Output of a DFT surrogate for real and hypothetical materials (not calculations):

formula  space group  functional  remark  result
amorphous Sr43Sb43Al14 oxide  -  ML-r²SCAN  a learned potential made the glass  energy of formation (E$_{form}$) -2.56 eV/atom
Sc2SeS2  Immm  ML-GGA-PBEsol  -  shear modulus G 37.5 GPa